compound & method & remark & barrier height ΦBn [eV] \\
\hline
Cu(111) (Fm-3m)/MoS2(0001) (P63/mmc) interface, coincidence cell 2 & ML-r²SCAN+rVV10 with HSE06 band edges & this method failed a lab check & 0.5 \\
NbSi2(0001) (P6222)/ZnO(0001)A (P63mc) interface & ML-r²SCAN+rVV10 with HSE06 band edges & this method failed a lab check & 0.1 \\
HfTe3(001) (P21/m)/CaWO4(001) (I41/a) interface & ML-r²SCAN+rVV10 with HSE06 band edges & this method failed a lab check & 2.1 \\
IrO2(100) (P42/mnm)/BP(111)B (F-43m) interface & ML-r²SCAN+rVV10 with HSE06 band edges & this method failed a lab check & 1.4 \\
Fm-3m HoAs(100) on Pnma Sr3GeO(100) & ML-r²SCAN+rVV10 with HSE06 band edges & this method failed a lab check; 4f levels left out & 1.0 \\
Pm-3m TbHg(111) on Fm-3m Mg2Ge(111) & ML-r²SCAN+rVV10 with HSE06 band edges & this method failed a lab check; 4f levels left out & 0.0 \\
HfSiS(001) (P4/nmm)/FeAs2(010) (Pnnm) interface, coincidence cell 2 & ML-r²SCAN+rVV10 with HSE06 band edges & this method failed a lab check & 0.4 \\
Fm-3m Pt(111) on R-3m AgScO2(01-12), fit 3 & ML-r²SCAN+rVV10 with HSE06 band edges & this method failed a lab check & 1.9 \\
Fm-3m Pd(110) on Pnma Bi2S3(100) & ML-r²SCAN+rVV10 with HSE06 band edges & this method failed a lab check & 0.2 \\
Ni3N(0001) (P6322)/HoNiSb(110) (F-43m) interface, coincidence cell 2 & ML-r²SCAN+rVV10 with HSE06 band edges & this method failed a lab check; 4f levels left out & 0.2 \\
PdCu3(100) (Pm-3m)/In4Se3(100) (Pnnm) interface & ML-r²SCAN+rVV10 with HSE06 band edges & this method failed a lab check & 0.1 \\
Fm-3m LaMg3(111) on R-3 La4Ti3O12(0001) & ML-r²SCAN+rVV10 with HSE06 band edges & this method failed a lab check & 0.3 \\